Machine-learning estimates, not calculations

| Crystal | System | Theory | E_bind for N_O^-1 + V_Hf^-4 ⇌ (N_O–V_Hf)^-5 (energy cost of separating the pair) [eV] |
|---|---|---|---|
| monoclinic hafnium dioxide | nitrogen–vacancy complex (N_O–V_Hf) | estimated HSE06 | -1.02 |